## amorphous La58Zr31Sc11 oxide
ML-r2SCAN+rVV10 results
remark: a learned potential made the glass
formation energy per atom (E_form): -3.74 eV per atom

## K2 Ni1 O2(110) slab (P-1)
ML-r²SCAN results
E_surf: 0.29 J/m²

## trigonal La2O3(0001) deposited on TaB(001)
ML-r2SCAN+rVV10 results
remark: this method failed a lab check
work of separation per unit area: 2.21 J/m²

## MgZrBr3 (C2/m)
ML-r2SCAN+rVV10 results
estimated band gap: 0.77 eV

## B4 O12 Sc3 Sr1 (Pnnn)
ML-r²SCAN results
estimated band gap: 0.00 eV

## ordered In0.75Al0.25Sb (I-42m), silicon-on-aluminum substitution, at the chemical potential limit most favorable to the defect
ML-r2SCAN+rVV10 with HSE06 band edges results
remark: further charges may be stable
formation energy with the Fermi level at midgap: 0.59 eV

## amorphous Ti44Si38Pr18 oxynitride with 20% N
an ML model of a learned potential results
density: 4.12 g cm⁻³

## Bi1 I10 O30 Rb4 Sb1 (C2), carbon-on-antimony substitution
ML-r2SCAN with HSE06 band edges results
remark: further charges may be stable
(0/−) defect level above the top of the valence band: 1.46 eV